Within ML-DFT-r2SCAN, hexagonal Cu9Rh2Sr (#191) is found to have a G of 48.6 GPa.
monolayer α-In2Se3 (octahedral indium down) supported on indium(001) was studied in ML-r²SCAN+rVV10, where its unrelaxed W_sep equals 0.51 J/m2.
monoclinic AsILi6S5 (#4) was studied in ML-DFT-r2SCAN, where its mh* equals 1.99 m_0.
monoclinic BiNdO5Sc (#14) was studied in ML-DFT-r2SCAN, where its formation energy equals -2.73 eV/atom.